# Output of a DFT surrogate for materials that may not exist (not calculations)

Within ML-r²SCAN, AuPt6P4 in P-6m2 is found to have a product of resistivity and electron mean free path along the least favourable axis of 26.1 ×10⁻¹⁶ Ω m². Ga2Pd2Bi in P4/mbm was studied in ML-r²SCAN, where its reflectivity for light of wavelength 450 nm equals 65.0 %. GeBi2F10 in P21/c was studied in ML-r²SCAN+rVV10 shifted to the HSE06 gap, where its Abbe number equals 46.4. Ti3TaAl2N2 in P3m1 was studied in ML-r²SCAN, where its first (lowest) plasmon energy equals 16.5 eV. Within ML-r²SCAN+rVV10, Ag3BiSe4 in #174 is found to have a magnetization M of 0.000 Bohr magnetons per atom. Mn2RhNi in #123 was studied in ML-r²SCAN, where its cohesive energy with SOC equals 4.45 eV atom⁻¹. Li on Mg's site in MgZnSn2As4 in I-4 (in the growth that favours it most) was studied in ML-r²SCAN+rVV10 with HSE06 band edges (remark: further charges may be stable), where its formation energy at the VBM for charge state 0 equals 0.98 eV. Sr3Hg2Au3 in #71 was studied in ML-r²SCAN, where its Q_LSP (−ε′/ε″) at 633 nm equals 0.67. Within ML-r²SCAN+rVV10 shifted to the HSE06 gap, LaS2I2 in #10 is found to have an absorption threshold for vertical transitions at α = 10 μm⁻¹ of 3.20 eV. ordered Sc3AsSe0.5S1.5 in #12 was studied in ML-r²SCAN, where its first (lowest) plasmon energy equals 17.2 eV. NiPtCrO6 in P-31c was studied in ML-r²SCAN+U, where its spin polarization of the current equals -67 %. Within ML-r²SCAN shifted to the HSE06 gap, CuSn2InS4 in #121 is found to have an absorption threshold for vertical transitions at α = 1 μm⁻¹ of 1.41 eV. Within ML-r²SCAN+U, CoTaO4(010) in #13 is found to have a predicted surface electronic gap of 1.71 eV. Within ML-r²SCAN, SrCuP2 in #63 is found to have a figure of merit ρλ along the optimal transport axis of 9.8 ×10⁻¹⁶ Ω m². Within ML-r²SCAN, Y3Zn3RhPtCu in #174 is found to have a compressional wave velocity of 4.17 km s⁻¹. Within ML-r²SCAN+rVV10 shifted to the HSE06 gap, NaLiInBr3 in #11 is found to have an α at 589 nm (direct transitions only) of 0.0 per μm.